Surrogate-model predictions

| Compound | Theory | Remark | Ideal work of separation (W_sep) [J/m2] |
|---|---|---|---|
| film of AgScO2 (0001) on LaScO3 (001) | ML-predicted r2SCAN+rVV10 | - | 1.1 |
| film of hexagonal CdS (11-20) on RbLuSe2 (0001) | ML-predicted r2SCAN+rVV10 | - | 0.4 |
| film of TiC (100) on Ir3Ge7 (100) | ML-predicted r2SCAN+rVV10 | - | 2 |
| film of LaSe (100) on CdTe (100) | ML-predicted r2SCAN+rVV10 | this method failed a lab check: work of separation | 0.9 |
| film of TaIr3 (111) on TaN (11-20) (P-62m) | ML-predicted r2SCAN+rVV10 | - | 3 |
| Pm-3m LuMg(111) on P63/mmc Li3As(10-10) | ML-predicted r2SCAN+rVV10 | this method failed a lab check: work of separation | 1.4 |
| film of NdZn (110) on Ir3Ge7 (110) | ML-predicted r2SCAN+rVV10 | - | 2.6 |
| Fm-3m PtSn2(110) on P-3m1 HfSe2(0001) | ML-predicted r2SCAN+rVV10 | this method failed a lab check: work of separation | 0.4 |
| film of Zr3Te (110) on Si3Ge (110) [diamond structure (100)] | ML-predicted r2SCAN+rVV10 | this method failed a lab check: work of separation | 4.3 |
| film of YPt3 (110) on Hf2S (10-10) | ML-predicted r2SCAN+rVV10 | - | 3.8 |
| film of MnGa (001) on Ag (100) | ML-predicted r2SCAN+rVV10 | - | 2.6 |
| film of MnAs (10-10) on Ag2F (10-10) | ML-predicted r2SCAN+rVV10 | - | 1.4 |
| film of Mg (10-11) on ScNbO4 (110) | ML-predicted r2SCAN+rVV10 | this method failed a lab check: work of separation | 1.1 |
| film of Zr3GeO8 (001) on t-HfO2 (001) | ML-predicted r2SCAN+rVV10 | - | 3.4 |
| film of LaRh2 (111) on LaNi2 (111) | ML-predicted r2SCAN+rVV10 | - | 3.2 |
| film of rhombohedral LaAlO3 (01-12) on Ba4Sb2O (001) | ML-predicted r2SCAN+rVV10 | - | 2 |
| film of Y2C (0001) on HfW2 (111) | ML-predicted r2SCAN+rVV10 | - | 3.2 |
| Cmcm SrSn(010) on Pnma SrCaSi(100) | ML-predicted r2SCAN+rVV10 | this method failed a lab check: work of separation | 0.9 |
| film of Co2B (101) on TiS3 (10-1) | ML-predicted r2SCAN+rVV10 | this method failed a lab check: work of separation | 1.9 |
| film of Zr3AlN (010) on HfSiO4 (101) | ML-predicted r2SCAN+rVV10 | this method failed a lab check: work of separation | 2.3 |
| film of SrGd2O4 (001) on SrZn2P2 (0001) | ML-predicted r2SCAN+rVV10 | - | 0.8 |
| Pm-3m HfRu(110) on Cmc21 Ag2GeS3(110) | ML-predicted r2SCAN+rVV10 | this method failed a lab check: work of separation | 2.8 |
| Pm-3m YbIn(100) on Im-3m W(100) | ML-predicted r2SCAN+rVV10 | - | 3.5 |
| Pm-3n Nb3Ge(110) on Fm-3m PbS(111) | ML-predicted r2SCAN+rVV10 | this method failed a lab check: work of separation | 2.7 |